Values estimated by a neural network for materials that may not exist

| compound | symmetry | theory | degree of transport spin polarisation [%] |
|---|---|---|---|
| MnAlRhO<sub>6</sub> | P4<sub>2</sub>nm | ML-r²SCAN+U | 98 |